At the ML-r2SCAN+rVV10 level, As–Se glass (9 at.% As and 91 at.% Se) (remark: a learned potential made the glass) shows a density of 4.2 g/cm³.